Learned estimates of DFT results for materials that may not exist (not first-principles results):

We ran ML-r2SCAN meta-GGA on the (001) surface plane of LaCoZn [C2/m] and found that its workfunction is 2.73 eV.

We ran ML-HSE06 on a learned potential's paths on Sr vacancy (V_{Sr}) diffusion in SrY2O6 [P-31m] (ion charge: 2, path: the easiest) and found that its activation barrier for hopping is 1.89 eV.

When amorphous 44.3Al2O3–29.6B2O3–22.6SiO2–3.5SrO (mol%) is calculated with ML-r2SCAN meta-GGA (remark: a learned potential made the glass), the static relative permittivity εr is 6.02.

We ran ML-HSE06 hybrid DFT on interstitial H (H_{i}) in BiVO4 [I41/a] (remark: further charges may be stable) and found that its (1+/0) thermodynamic transition level above the valence band edge is 2.02 eV.

We ran ML-r2SCAN meta-GGA on VMnAg3 [I4mm] and found that its average linear thermal expansivity at T = 300 K is 17.2 10⁻⁶/K.

We ran ML-r2SCAN+U on NiMo2O6 [Pbcn] and found that its compression modulus is 176 GPa.

We ran ML-r2SCAN meta-GGA on Y2AlGe [Amm2] and found that its compression modulus is 77 GPa.

When β-Al0.25In0.5Ga1.25O3/β-Al1.25In0.25Ga0.5O3 on β-Al1.5Ga0.5O3(010) is calculated with an ML model of a dielectric-dependent hybrid with spin–orbit coupling (remark: this method failed a lab check), the CBO (β-Al1.25In0.25Ga0.5O3 relative to β-Al0.25In0.5Ga1.25O3) is 1.18 eV.